Estimates, from a fitted model

ML-estimated Debye characteristic temperature [K]
Re13Sm | 313
CuIr2Te3.86S0.14 | 159
In20Cd4Se | 129
Ti0.7335Sc0.2445Nb0.1Al0.922 | 525
Pd5Al2Cr | 305
I4/mmm FeAlCsAs2 | 214
Si0.995Mo0.005Te | 222
I4/mmm Ti4ErGe8 | 426
Pt2Al9Ba | 371
P42/mnm RuCu3 | 343
CoY | 292
I-43d Ca3.47Gd0.53Bi3 | 188
GaPt3Ho | 248
Ca2P7Ru12 | 398
Ba3Cu6S2Se12Sn5 | 209
In0.2Cr1.01Te2 | 188
Cu2BaP2 | 307
Na0.3Ca0.7Cu3Ru4O12 | 521
Cu6Ge5 | 335
Pnma NaPNiO4 | 579
Pb2Ba | 143
Ba0.89Ir3.8Rh0.2P12 | 396
Ni2SrSb2 | 233
La7Te3 | 185